| crystal | space group | system | functional | remark | (+/0) charge transition level above the VBM [eV] |
|---|---|---|---|---|---|
| Rb2Te3O7 | P-1 | interstitial Rb | ML-r²SCAN with HSE06 band edges | further charges may be stable | 3.19 |
| calcium cyanamide | R3̄m, #166 | O substituting for N | ML-r²SCAN with HSE06 band edges | further charges may be stable | 3.04 |
| In₄Sn₃O₁₂ | P1, #1 | H in an interstitial position | ML-HSE06 | further charges may be stable | 2.75 |
| Zn2Te3O8 | C2/c | Sb on Te's site | ML-r²SCAN with HSE06 band edges | further charges may be stable | 1.38 |
| Ga₃Ni₆Sn₆O₄F₁₉ | P1, #1 | native Ga interstitial | ML-r²SCAN+rVV10 with HSE06 band edges | further charges may be stable | 2.40 |
| zirconium(IV) sulfide | P3̄m1, #164 | Al substituting for Zr | ML-HSE06 | further charges may be stable | 0.25 |
| IrSiS | P2₁/c, #14 | Cl substituting for S | ML-DD-RSH-CAM | further charges may be stable | 1.46 |
| Ca₂Bi₁₀O₁₇ | Cm, #8 | native Ca interstitial | ML-HSE06 | further charges may be stable | 2.83 |
| Cd2Si11GeAs8 | P21/m | Si vacancy | ML-HSE06 | further charges may be stable | 0.07 |
| Sr₃Al₃Ge₂SbO₁₄ | P321, #150 | Se substituting for Sb | ML-r²SCAN with HSE06 band edges | further charges may be stable | 3.29 |
| AuPSe4 | P-1 | Br on Se's site | ML-HSE06 | further charges may be stable | 0.61 |
| lutetium oxysulfide | P3̄m1, #164 | S-on-O antisite defect | ML-r²SCAN with HSE06 band edges | further charges may be stable | 0.36 |
| DyY2O4I | P4/mmm | N on O's site | ML-r²SCAN with HSE06 band edges | further charges may be stable; 4f levels left out | 0.93 |
| ScVO4 | Cmcm | Mo on V's site | ML-DD-RSH-CAM | further charges may be stable | 4.83 |
| K₆Tl₃Sb₃Te₉MoSe₂ | Pmma, #51 | Te monovacancy | ML-DD-RSH-CAM | further charges may be stable | 0.61 |
| Ruddlesden-Popper Ca₃Ti₂O₇ | - | W substituting for Ti | ML-DD-RSH-CAM | further charges may be stable | 4.64 |
| SnGe₇S₈ | R3m, #160 | Gd substituting for Sn | ML-r²SCAN+rVV10 with HSE06 band edges | further charges may be stable; 4f levels left out | 1.36 |
| Bi₆HfO₈(PO₄)₂ | C2, #5 | Sn substituting for Bi | ML-r²SCAN with HSE06 band edges | further charges may be stable | 1.95 |
| BaCr₂Te₄ | P2/c, #13 | Te-on-Ba antisite defect | ML-HSE06 | further charges may be stable | 0.11 |
| C₃₀H₃₄O₈ | C2, #5 | native O interstitial | ML-r²SCAN with HSE06 band edges | further charges may be stable | 0.51 |
| Ac₃InS₆ | Cmc2₁, #36 | H in an interstitial position | ML-HSE06 | further charges may be stable | 2.17 |
| Na2HfSi2O7 | P-1 | Fe on Hf's site | ML-r²SCAN with HSE06 band edges | further charges may be stable | 1.08 |
| HgZn2S3 | Cc | S on Hg's site | ML-HSE06 | further charges may be stable | 0.63 |
| FeCrWO₆ | P312, #149 | W-on-Fe antisite defect | ML-HSE06 | further charges may be stable | 2.40 |
| YBiO3 | Pnma | N on O's site | ML-r²SCAN with HSE06 band edges | further charges may be stable | 0.64 |
| lithia | P6₃/mmc, #194 | N substituting for O | ML-HSE06 | further charges may be stable | 1.06 |
| AgCu₂PS₄ | Pmn2₁, #31 | vanadium substituting for Cu | ML-r²SCAN with HSE06 band edges | further charges may be stable | 1.57 |
| TiSnO₄ | I4₁md, #109 | Sb substituting for Sn | ML-r²SCAN with HSE06 band edges | further charges may be stable | 3.11 |
| chalcopyrite MgSnSb₂ | - | Sb-on-Sn antisite defect | ML-r²SCAN+rVV10 with HSE06 band edges | further charges may be stable | 0.75 |
| LiBeN | P2₁/c, #14 | Zn substituting for Be | ML-r²SCAN with HSE06 band edges | further charges may be stable | 0.59 |
| Na₂Pb₃US₆ | C2/m, #12 | Mg substituting for Na | ML-r²SCAN+rVV10 with HSE06 band edges | further charges may be stable | 1.84 |
| PdSnS3 | R-3 | interstitial H | ML-DD-RSH-CAM | further charges may be stable | 1.51 |